# Output of a DFT surrogate for possibly hypothetical materials

With ML-r2SCAN+rVV10 with HSE06 band edges, we obtain for Fd-3m Ag2MoO4(111) on C2/c Y2GeO5(20-1) a valence offset (film less substrate) of 1.1 eV.

With ML-r²SCAN, we obtain for a-Fe–Cr–B (80 at.% Fe, 10 at.% Cr and 10 at.% B) (remark: a learned potential made the glass) a formation energy of 0.2 eV/atom.